Output of a DFT surrogate for materials that may not exist (not calculations)

[ML-r2SCAN] CoPdGe [P-62m, No. 189]: bulk modulus = 161 GPa
[ML-r2SCAN] Ir3Cu5 [P-3m1]: bulk modulus = 229 GPa
[ML-r2SCAN] Sr₃MgGa₇ [R-3m, No. 166]: bulk modulus = 46.8 GPa
[ML-r2SCAN] SrCaPa₂O₇ [P-1, No. 2]: bulk modulus = 124 GPa
[ML-r2SCAN+rVV10] Nb₂Mo₉WSe₁₂O₆F₆ [P6₃/mcm, No. 193]: bulk modulus = 62 GPa
[ML-PBEsol] Ti₅Ga₁₂Si₁₅Ge₈ [I-4m2, No. 119]: bulk modulus = 94 GPa
[ML-r2SCAN+rVV10] Zr4Sb6TeSe [P63/mmc]: bulk modulus = 85 GPa
[ML-r2SCAN] Fe₆ZnAs₂ [P-62m, No. 189]: bulk modulus = 135 GPa
[ML-r2SCAN+D4] Cu2MoS4 [I-42m]: bulk modulus = 29.5 GPa
[ML-r2SCAN] Ni₄AuGa₃ [Cmmm, No. 65]: bulk modulus = 174 GPa
[ML-r2SCAN+rVV10] Sr2HoSbO6 [Fm-3m]: bulk modulus = 156 GPa
[ML-r2SCAN] Na3SrCr15In5 [P3m1]: bulk modulus = 45.5 GPa
[ML-r2SCAN] Sr₄Sc₃Pd [Pmm2, No. 25]: bulk modulus = 22.6 GPa
[ML-r2SCAN+rVV10] Hf₄ScS₄F₂ [P-3m1, No. 164]: bulk modulus = 88 GPa
[ML-r2SCAN] Ta6MoRh [Amm2]: bulk modulus = 230 GPa
[ML-r2SCAN] Ta12InPbSi4N6 [P-6]: bulk modulus = 211 GPa